Rough figures, taken from calculations and perturbed at random

monoclinic HfO2 (P21/c), S on O's site next to Zr on Hf's site | approximate HSE06 hybrid DFT (remark: S_O–Zr_Hf(+6) has rearranged away from the named sites; S_O–Zr_Hf(+6) may not be converged; the host may rearrange around S_O(+6); S_O(+6) may not be converged) | E$_{b}$ (positive if bound) for S$_\text{O}^{+6}$ + Zr$_\text{Hf}^{0}$ ⇌ (S$_\text{O}$-Zr$_\text{Hf}$)$^{+6}$ -0.37 eV
monoclinic zirconia (#14), Si substitutional on Zr neighboring an Al substitutional on Zr | approximate HSE06 hybrid DFT | E$_{b}$ (positive if bound) for neutral defects 1.42 eV
4H-SiC (P63mc), C on Si's site next to Si on C's site | approximate HSE06 hybrid DFT | E$_{b}$ (positive if bound) for Fermi level in the middle of the gap 2.33 eV